Learned estimates of DFT results for materials that may not exist (not simulated directly).

Q: What does ML-r2SCAN+rVV10 with HSE06 band edges give for Nb_Zr in Ba₃ZrS₅ (I4/mcm) (remark: further charges may be stable)?
A: The (0/1-) level relative to the valence band maximum is 2.13 eV.

Task: estimate the ML-DFT (r2SCAN) result for Al₂Zr₅O₁₃ (P2/m).
Answer: high-frequency dielectric constant 4.08

Q: What does ML-r2SCAN+rVV10 with HSE06 band edges give for Cu(111) bonded to α-cristobalite-structured SiO₂(101)?
A: The n-type Schottky barrier is 3.90 eV.

Task: estimate the ML-DFT (r2SCAN) result for gallium in hexagonal close-packed cobalt at 450 K.
Answer: segregation free energy at grain boundaries (ΔF_seg) -0.17 eV

Task: estimate the ML-r2SCAN with HSE06 band edges result for Ni₃Si on top of AlGaAs₂(001) (remark: this method failed a lab check).
Answer: n-type Schottky barrier 0.94 eV

Task: estimate the ML-r2SCAN+rVV10 result for Tb₅S₇ (Pmm2) (remark: 4f levels left out).
Answer: predicted band-gap energy 0.00 eV

Task: estimate the ML-r2SCAN+rVV10 result for Ag5BiTe4 (Pmmn).
Answer: formation energy -0.05 eV per atom

Task: estimate the ML-DFT (r2SCAN) result for Mg₈As₅Se (I4̄).
Answer: formation energy -0.77 eV per atom